Estimates for ideal, clean interfaces

## cubic NbC(100) on rhombohedral CaCN2(01-12)
ML-predicted r²SCAN+rVV10 results
remark: this method failed a lab check: work of separation
ideal work of separation (W_sep): 0.8 J/m2

## cubic TiC(100) on cubic BaSe(100)
ML-predicted r²SCAN+rVV10 results
remark: this method failed a lab check: work of separation
ideal work of separation (W_sep): 0.52 J/m2